Surrogate-model predictions

formula; functional; remark; result
Pmmn TaNi3(001) on Pmc21 AlGaN2(010) [wurtzite (10-10)]; ML-estimated r2SCAN+rVV10; this method failed a lab check: work of separation; work of separation (WoS) 2.81 J/m^2
body-centered cubic Ta(111)/hexagonal K₃Bi(101̄0) junction; ML-estimated r2SCAN+rVV10; this method failed a lab check: work of separation; work of separation (WoS) 0.98 J/m^2
orthorhombic Ag₂GeS₃(100)/cubic CdTe(110) junction; ML-estimated r2SCAN+rVV10; -; work of separation (WoS) 0.26 J/m^2
β-ThCl₄(100)/cubic BaF₂(111) junction; ML-estimated r2SCAN+rVV10; -; work of separation (WoS) 0.16 J/m^2
Cmcm YGe3(010) on Im-3m K(100); ML-estimated r2SCAN+rVV10; -; work of separation (WoS) 1.31 J/m^2
cementite-type Cr₃C(001)/orthorhombic ScAlN₂(010) [wurtzite (10-10)] junction; ML-estimated r2SCAN+rVV10; this method failed a lab check: work of separation; work of separation (WoS) 3.76 J/m^2
F-43m NiMnSb(110) on Pa-3 MgTe2(110); ML-estimated r2SCAN+rVV10; this method failed a lab check: work of separation; work of separation (WoS) 1.55 J/m^2
Al(111) on TaSi2(10−11) (C40 structure); ML-estimated r2SCAN+rVV10; this method has passed no lab check, and failed one on pairs that react; interfacial cleavage energy 2.55 J/m^2
β-Co(111)/tetragonal TaRu(101) junction; ML-estimated r2SCAN+rVV10; -; work of separation (WoS) 4.6 J/m^2
tetragonal Hf₅Te₄(110)/cubic MgSe(100) junction; ML-estimated r2SCAN+rVV10; this method failed a lab check: work of separation; work of separation (WoS) 0.76 J/m^2
body-centered cubic Nb(110)/orthorhombic Ti₃B₄(001) junction; ML-estimated r2SCAN+rVV10; -; work of separation (WoS) 3.39 J/m^2
interface between Bi(0001) and CoSi(001); ML-estimated r2SCAN+rVV10; this method has passed no lab check, and failed one on pairs that react; interfacial cleavage energy 1.02 J/m^2
Im-3m Cr(100) on R-3m RbLuSe2(10-14); ML-estimated r2SCAN+rVV10; this method failed a lab check: work of separation; work of separation (WoS) 0.86 J/m^2
P21/c MoO2(010) on Pmc21 AlInN2(010) [wurtzite (10-10)]; ML-estimated r2SCAN+rVV10; this method failed a lab check: work of separation; work of separation (WoS) 1.3 J/m^2
Fm-3m Ag(111) on I-42d AgGaTe2(101); ML-estimated r2SCAN+rVV10; this method failed a lab check: work of separation; work of separation (WoS) 1 J/m^2
P63/mmc PtSb(10-10) on R-3m CdCl2(0001); ML-estimated r2SCAN+rVV10; this method failed a lab check: work of separation; work of separation (WoS) 0.2 J/m^2
orthorhombic Pd₃Te₂(010)/Cu3Au-type NbIr₃(110) junction; ML-estimated r2SCAN+rVV10; -; work of separation (WoS) 3.63 J/m^2
body-centered cubic Li(100)/monoclinic ZrS₃(001) junction; ML-estimated r2SCAN+rVV10; this method failed a lab check: work of separation; work of separation (WoS) 2.11 J/m^2
cubic LaSn₃(110)/monoclinic Pt₅Se₄(001) junction; ML-estimated r2SCAN+rVV10; -; work of separation (WoS) 1.85 J/m^2
pyrochlore Bi₂Ru₂O₇(111)/hexagonal C(0001) junction; ML-estimated r2SCAN+rVV10; -; work of separation (WoS) 0.49 J/m^2
body-centered cubic Mo(110)/MgCu2-type YNi₂(100) junction; ML-estimated r2SCAN+rVV10; -; work of separation (WoS) 3.85 J/m^2
I4/mcm Hf2Si(211) on Fm-3m LaS(100); ML-estimated r2SCAN+rVV10; -; work of separation (WoS) 1.63 J/m^2
trigonal ZrTe₂(0001)/cubic YIr₂(111) junction; ML-estimated r2SCAN+rVV10; -; work of separation (WoS) 1.81 J/m^2
Pm-3m TmAu(111) on C2/c SnNb2O6(001); ML-estimated r2SCAN+rVV10; this method failed a lab check: work of separation; work of separation (WoS) 2.48 J/m^2